Approximate values from a learned model:

Rb$_2$SeCl$_4$ (space group P4/mmm) | ML-r2SCAN and r2SCAN+rVV10 | electronic permittivity 2.8
CdSe$_2$O$_5$ (space group C2/c), migration of the oxygen vacancy, ion charge: -2, path: the easiest | ML-r2SCAN on a learned potential's paths | migration barrier 0.6 eV